These calculated values have been blurred a little, so none is exact

cubic In₂O₃ (indium oxide) (Ia-3), vacancy-mediated Ge diffusion on the In sublattice, bixbyite, q=-2
functional: approximate DFT (r2SCAN)
3D migration energy barrier E_m: 2.62 eV

ferroelectric orthorhombic hafnium oxide, (N_O–Si_Hf) defect complex
functional: approximate hybrid DFT (HSE06)
remark: N_O–Si_Hf(-6) may not be converged; some electrons of N_O–Si_Hf(-6) may be the host's own
E_bind (> 0 is attractive) for (N_O-Si_Hf)⁶⁻ from N_O¹⁻ + Si_Hf²⁻ + 3 e⁻: 0.7 eV

diamond (carbon), (As_C–Hᵢ) defect complex
functional: approximate hybrid DFT (HSE06)
E_bind (> 0 is attractive) for (As_C-Hᵢ)¹⁺ from As_C¹⁺ + Hᵢ⁰: 0.29 eV

Si (silicon), (Bi_Si–Niᵢ) defect complex
functional: approximate hybrid DFT (HSE06)
E_bind (> 0 is attractive) for (Bi_Si-Niᵢ)¹⁺ from Bi_Si¹⁺ + Niᵢ⁰: -0.23 eV

GaN (gallium nitride), (As_N–Zn_Ga) defect complex
functional: approximate hybrid DFT (HSE06)
remark: As_N–Zn_Ga can rearrange into a lower defect
(0/1-) defect level above the top of the valence band: 0.94 eV

monoclinic HfZrO₄ (HZO) (Pc), (Ga_Hf–Ta_Hf) defect complex, long-range-ordered alloy
functional: approximate hybrid DFT (HSE06)
remark: some electrons of Ga_Hf–Ta_Hf(-4) may be the host's own; the host may rearrange around Ga_Hf–Ta_Hf(-4)
(2-/4-) defect level above the top of the valence band: 5.55 eV

CdTe (cadmium telluride), vacancy-mediated As diffusion on the Te sublattice, q=+1
functional: approximate DFT (r2SCAN)
3D migration energy barrier E_m: 1.28 eV

InGaZnO4 (P2/m), Al on Ga's site next to Al on Ga's site, an ordered alloy
functional: approximate hybrid DFT (HSE06)
E_bind (> 0 is attractive) for (Al_Ga-Al_Ga)⁰ from Al_Ga⁰ + Al_Ga⁰: -0.32 eV

tetragonal HfSiO₄ (hafnium silicate) (I4₁/amd), (F_O–Ti_Hf) defect complex
functional: approximate hybrid DFT (HSE06)
(1+/0) defect level above the top of the valence band: 3.24 eV

sapphire (alumina), (Mg_Al–Cuᵢ) defect complex
functional: approximate hybrid DFT (HSE06)
remark: Mg_Al–Cu_i(+2) can rearrange into a lower defect; Mg_Al–Cu_i can rearrange into a lower defect
(2+/1+) defect level above the top of the valence band: 0.97 eV

hexagonal SiC (silicon carbide) (P6₃mc), Zr diffusing interstitially, 4H, q=+4
functional: approximate hybrid DFT (HSE06)
migration barrier within the (0 0 1) plane: 2.27 eV

cubic Y₂O₃ (yttrium oxide) (Ia-3), Pt diffusing interstitially, bixbyite, q=+2
functional: approximate hybrid DFT (HSE06)
3D migration energy barrier E_m: 1.02 eV

monoclinic zirconia (P2₁/c), (Ge_Zr–Ta_Zr) defect complex
functional: approximate hybrid DFT (HSE06)
remark: some electrons of Ge_Zr–Ta_Zr(-2) may be the host's own
(1-/2-) defect level above the top of the valence band: 4.89 eV

alpha-quartz silica (P3₂21), (B_Si–Cuᵢ) defect complex
functional: approximate hybrid DFT (HSE06)
E_bind (> 0 is attractive) for (B_Si-Cuᵢ)⁰ from B_Si¹⁻ + Cuᵢ¹⁺: 1.95 eV

zinc-blende SiGe, (B_Si–Hᵢ) defect complex, long-range-ordered alloy
functional: approximate hybrid DFT (HSE06)
remark: B_Si–H_i(0) can rearrange into a lower defect; B_Si–H_i(-2) can rearrange into a lower defect; at or just beyond a band edge in HSE06
(0/2-) defect level above the top of the valence band: 0.47 eV

AlN (aluminum nitride), (Hf_Al–Ti_Al) defect complex
functional: approximate hybrid DFT (HSE06)
E_bind (> 0 is attractive) for (Hf_Al-Ti_Al)²⁺ from Hf_Al¹⁺ + Ti_Al¹⁺: -0.6 eV

hexagonal lanthanum oxide (P-3m1), (Hf_La–Si_La) defect complex
functional: approximate hybrid DFT (HSE06)
remark: Hf_La–Si_La(-2) has rearranged away from the named sites; the host may rearrange around Hf_La–Si_La(-2)
E_bind (> 0 is attractive) for (Hf_La-Si_La)²⁻ from Hf_La¹⁻ + Si_La¹⁻: 0.73 eV

MgO (magnesium oxide), Au diffusing interstitially, q=+1
functional: approximate DFT (r2SCAN)
3D migration energy barrier E_m: 0.39 eV

hexagonal Si₃N₄ (silicon nitride) (P6₃/m), Sn diffusing interstitially, β-phase, q=+2
functional: approximate hybrid DFT (HSE06)
migration barrier E_m in the [0 0 1] direction: 0.18 eV